ML-r²SCAN predicts that the copper manganese gallium sulfide Cu2MnGa2S5 in Cm has a max. longitudinal piezo voltage constant g of 20 mV m/N.
ML-r²SCAN gives Sr2BiVO6 in Cmc21 a max. longitudinal piezo voltage constant g of 19 mV m/N.
ML-r²SCAN predicts that LiScP2O7 in P21 has a max. longitudinal piezo voltage constant g of 37 mV m/N.
ML-r²SCAN predicts that monoclinic Nb12WO33 has a max. longitudinal piezo voltage constant g of 20 mV m/N.
ML-r2SCAN+rVV10 and r2SCAN predicts that the barium calcium zinc phosphide BaCaZnP2 in Cmc2_1 has a max. longitudinal piezo voltage constant g of 128 mV m/N.
ML-r²SCAN gives Cs2AlZn2GaF12 in Pc a max. longitudinal piezo voltage constant g of 35 mV m/N.
ML-r²SCAN predicts that Zn4TeO7 in F-43m has a max. longitudinal piezo voltage constant g of 50 mV m/N.
ML-r²SCAN predicts that BaGa2SiS6 in P1 has a max. longitudinal piezo voltage constant g of 118 mV m/N.
ML-r²SCAN predicts that LaGeBO5 in P31 has a max. longitudinal piezo voltage constant g of 19 mV m/N.
ML-r²SCAN predicts that the indium scandium nitride In3ScN4 in Cm has a max. longitudinal piezo voltage constant g of 63 mV m/N.
ML-r²SCAN gives BaFeSi5O2P7 in P1 a max. longitudinal piezo voltage constant g of 64 mV m/N.
ML-r²SCAN predicts that Cu2SiS3 in Cmc2_1 has a max. longitudinal piezo voltage constant g of 14 mV m/N.
ML-r²SCAN predicts that the neodymium indium vanadium oxide NdIn3V4O16 in C222 has a max. longitudinal piezo voltage constant g of 5 mV m/N.
ML-r²SCAN predicts that the calcium magnesium arsenide Ca2MgAs2 in Cmc2_1 has a max. longitudinal piezo voltage constant g of 96 mV m/N.
ML-r²SCAN predicts that RbBrO2F2 in Pca21 has a max. longitudinal piezo voltage constant g of 257 mV m/N.
ML-r2SCAN+rVV10 and r2SCAN gives Al5As3S3 in P2_1 a max. longitudinal piezo voltage constant g of 36 mV m/N.